Estimated by a model fitted to DFT

Ti3Al(0001)/AlB2-type YSi2(10-10) was studied in ML-r2SCAN+rVV10, where its work of separation equals 3.16 J/m².

Within ML-r2SCAN+rVV10, F-43m BP(110) on P42/mnm ZnF2(110) is found to have a work of separation of 0.99 J/m².

Within ML-r2SCAN+rVV10, HoHg(110)/Cu(110) is found to have a work of separation of 2.94 J/m².

Within ML-r2SCAN+rVV10, P21/c MoO2(10-1) on Pmmn TaNi3(001) is found to have a work of separation of 2.2 J/m².

Bi4Se3(0001)/Sn2S3(001) was studied in ML-r2SCAN+rVV10 (remark: this method failed a lab check: work of separation), where its work of separation equals 0.29 J/m².

Im-3m Nb(111) on P-3m1 Hf2N2S(0001) was studied in ML-r2SCAN+rVV10 (remark: this method failed a lab check: work of separation), where its work of separation equals 2.66 J/m².

TiH2(101)/rhombohedral LaAlO3(11-20) was studied in ML-r2SCAN+rVV10 (remark: this method failed a lab check: work of separation), where its work of separation equals 1.19 J/m².

Rh(001) on top of W-terminated tungsten carbide-structured WC(0001) was studied in ML-r2SCAN+rVV10 (remark: this method has passed no lab check, and failed one on pairs that react), where its work of separation equals 6.04 J/m².